Learned estimates of DFT results for possibly hypothetical materials.

triclinic Ba3Ge3Te4S2 (P-1, No. 2)
functional: ML-r2SCAN+rVV10
predicted bandgap volume deformation potential αV: 1.75 eV